Calculated results with some random noise added

Within approximate DFT-HSE06, La on Hf's site next to Ta on Hf's site in monoclinic HfO2 (P21/c) (remark: the host may rearrange around La_Hf–Ta_Hf(+2)) is found to have a transition level above valence band (+2/+1) of 0.11 eV.